ML-r²SCAN with HSE06 band edges predicts that ScB2 on Si(001), with segregated Y (remark: this method failed a lab check) has an electron barrier of 0.3 eV.